* DyScB4 [Pbam], (010) surface: ML-r2SCAN meta-GGA surface energy γ 2.57 J/m²
* tetragonal Hg6Fe2Se9 [P-4n2], (100) slab: ML-r2SCAN meta-GGA surface energy γ 0.22 J/m²